Approximate values from a learned model for materials that may not exist:

Task: estimate the ML-r²SCAN with HSE06 band edges result for Se on C's site in C5H11CuN3O3 [P-1] (in the growth that favours it most) (remark: further charges may be stable).
Answer: formation energy with the Fermi level at midgap 1.71 eV

Task: estimate the ML-r2SCAN result for K5Pu2U3Cu5S15 (210) [P-4m2, tetragonal].
Answer: vacuum work function 3.99 eV

Task: estimate the ML-r²SCAN+rVV10 with HSE06 band edges result for Ir(001) on NaF(001) (rock salt structure).
Answer: electron barrier height 4.92 eV

Task: estimate the ML-r2SCAN result for ZnIn4P4Te [R3m, rhombohedral] (temperature: 300).
Answer: direction-averaged phonon thermal conductivity of the isotopically pure crystal at 300 K from the Boltzmann transport equation with r2SCAN 13.0 W/(m K)

Q: What does ML-r2SCAN give for BaCu2Se2 [Pnma] (remark: without LO-TO splitting)?
A: The top zone-centre optical mode is 197 cm^-1.

Task: estimate the ML model of a dielectric-dependent hybrid + SOC result for the LaSc0.75In0.25O3/NaSbO3 interface (substrate: NaNbO3(001)) (remark: this method failed a lab check).
Answer: E_v(LaSc0.75In0.25O3) - E_v(NaSbO3) 0.96 eV

Q: What does ML-r2SCAN give for the (100) surface of ScB4 [P4/mbm]?
A: The γ_surf is 2.28 J/m^2.

Task: estimate the ML-r2SCAN result for hafnium silicon aluminum oxynitride glass (Si/(Hf+Si+Al) = 0.31, Al/(Hf+Si+Al) = 0.22, N/(N+O) = 0.06) (remark: a learned potential made the glass).
Answer: ε(0) 11.4

Task: estimate the ML-r²SCAN+rVV10 with HSE06 band edges result for the single-layer BiOI/Ir(110) interface (remark: this method failed a lab check).
Answer: electron barrier height -0.45 eV

Task: estimate the ML-r²SCAN+rVV10 result for MoB3As5 (11-20) [P3m1, trigonal].
Answer: valence band maximum below the vacuum level 5.05 eV

Task: estimate the ML-r²SCAN, quasi-harmonic to first order result for Hf5Sn2 [Ibam].
Answer: mean linear thermal expansion coefficient at 300 K from r2SCAN 8.5 ppm/°C

Q: What does ML-r²SCAN+rVV10 give for amorphous Nb36Te64 (remark: a learned potential made the glass)?
A: The energy of formation ΔE_f is -0.30 eV per atom.

Q: What does ML-r2SCAN give for amorphous Ti64B25Ta11 (remark: a learned potential made the glass)?
A: The density ρ is 6.13 g/cm^3.

Task: estimate the ML-r²SCAN+rVV10 result for MgZn7H16Pb8O32 [P-1, triclinic].
Answer: electron band mass 0.36 m_e

Task: estimate the ML-r²SCAN+rVV10 with HSE06 band edges result for a film of cubic LiBr(100) on cubic GaSb(110).
Answer: E_v(LiBr) - E_v(GaSb) -2.74 eV

Q: What does ML-r2SCAN give for AlRuO4 [P21/c]?
A: The hole effective mass is 2.51 m_e.

Q: What does ML-HSE06 give for ZnB4Se7 (010) [Pc, monoclinic] (from the bulk band edges)?
A: The valence band maximum below the vacuum level is 5.83 eV.

Q: What does ML-r²SCAN+U give for MnSc2HfO6 [R3, rhombohedral] (remark: without LO-TO splitting)?
A: The top zone-centre optical mode is 668 cm^-1.

Q: What does ML-r2SCAN give for Li6BeI8 [Fm-3m]?
A: The hole effective mass is 1.22 m_e.

Task: estimate the ML model of a dielectric-dependent hybrid + SOC result for the Na0.5Ag0.5NbO3/BiScO3 interface (substrate: KTa0.5Nb0.5O3(001)) (remark: this method failed a lab check).
Answer: E_v(Na0.5Ag0.5NbO3) - E_v(BiScO3) -0.22 eV

Q: What does ML-r²SCAN with HSE06 band edges give for the MoIr3/c-BN(110) contact (remark: this method failed a lab check)?
A: The electron barrier height is 3.18 eV.

Task: estimate the ML-HSE06 result for a Zn atom occupying a Ge lattice site in MgCdGe2As4 [I-4, tetragonal] (remark: further charges may be stable).
Answer: transition level ε(0/-) measured from the VBM 0.09 eV

Q: What does ML-r2SCAN give for La8Ga5Ge2Rh3 [P4/mmm, tetragonal]?
A: The ω_p is 2.31 eV.

Task: estimate the ML-r2SCAN result for Be on CdTe(110).
Answer: interfacial energy per unit area (γ_int) 1.70 J/m^2

Task: estimate the ML-r²SCAN+rVV10 result for Ag(001) on LiTaO3(11−20) (lithium niobate structure) (remark: this method failed a lab check).
Answer: work of separation 0.73 J/m^2

Q: What does ML-r²SCAN with HSE06 band edges give for a F atom occupying a Se lattice site in CsCuAl2Se4 [Ima2, orthorhombic] (remark: further charges may be stable)?
A: The transition level ε(+/0) measured from the VBM is 1.93 eV.

Task: estimate the ML-r²SCAN+rVV10 with HSE06 band edges result for an orthorhombic Ir2Si(100) contact on hexagonal Li3P(0001) (remark: this method failed a lab check).
Answer: electron barrier height 0.20 eV

Task: estimate the ML-r2SCAN result for Zr2Ir2BiSb [Pm].
Answer: electron band mass 0.242 m_e

Task: estimate the ML-HSE06 result for KNaSc4Ag2O8 [Imm2, orthorhombic].
Answer: predicted E_gap 3.63 eV

Task: estimate the ML-r²SCAN+rVV10 result for Sn0.46Zn0.34Mg0.2O1.46 glass (remark: a learned potential made the glass).
Answer: elastic modulus 121 GPa

Q: What does ML-r2SCAN give for HfSc3Nb2C6 (010) [Immm, orthorhombic]?
A: The vacuum work function is 4.19 eV.

Q: What does ML-r²SCAN with HSE06's shift give for La0.52Al0.31Sr0.17O1.42 glass (remark: a learned potential made the glass; this method failed a lab check)?
A: The predicted optical band gap (Tauc) is 5.21 eV.